Gd2O3 (110) [Ia-3] on top of TiO2 (110) [P4_2/mnm], lattice match 3
functional: ML-r2SCAN+rVV10
remark: this method failed a lab check
work of separation: 1.51 J/m²

NaF (100) [Fm-3m] on top of Sr2TiO4 (001) [I4/mmm], lattice match 2
functional: ML-r2SCAN+rVV10
remark: this method failed a lab check
work of separation: 0.49 J/m²

ZnSiN2 (100) [Pna2_1] on top of Ba2SnO4 (001) [I4/mmm]
functional: ML-r2SCAN+rVV10
remark: this method failed a lab check
work of separation: 1.75 J/m²

MoSi2 (001) [I4/mmm] on top of Mo3Al2C (110) [P4_132]
functional: ML-r2SCAN+rVV10
remark: this method failed a lab check
work of separation: 3.89 J/m²

I4/mmm Gd2BiO2(001) on Fm-3m SrSe(100)
functional: ML-r2SCAN+rVV10
remark: this method failed a lab check
work of separation: 0.86 J/m²

Sn (100) [I4_1/amd] on top of MgO (100) [Fm-3m], lattice match 2
functional: ML-r2SCAN+rVV10
remark: this method failed a lab check
work of separation: 0.44 J/m²

Bi2Te2S (0001) [R-3m] on top of CuGaTe2 (110) [I-42d]
functional: ML-r2SCAN+rVV10
remark: this method failed a lab check
work of separation: 0.21 J/m²

As2Te3 (100) [C2/m] on top of C (110) [Fd-3m], lattice match 4
functional: ML-r2SCAN+rVV10
remark: this method failed a lab check
work of separation: 1.52 J/m²

TiRu (100) [Pm-3m] on top of BaSnO3 (100) [Pm-3m]
functional: ML-r2SCAN+rVV10
remark: this method failed a lab check
work of separation: 3.97 J/m²

PbTiO3 (100) [P4mm] on top of MgI2 (0001) [P-3m1]
functional: ML-r2SCAN+rVV10
remark: this method failed a lab check
work of separation: 0.31 J/m²

Mo2N (001) [I4_1/amd] on top of HfGe2 (010) [Cmcm]
functional: ML-r2SCAN+rVV10
remark: this method failed a lab check
work of separation: 3.12 J/m²

ZrGeTe4 (010) [Cmc2_1] on top of InN (10-10) [P6_3mc]
functional: ML-r2SCAN+rVV10
remark: this method failed a lab check
work of separation: 0.69 J/m²